ML-r²SCAN predicts that MgPtAuIn in P4mm has a width of hyperbolic range of 0.000 eV.

ML-r²SCAN predicts that Co3RuPd2 in R3m has a width of hyperbolic range of 0.000 eV.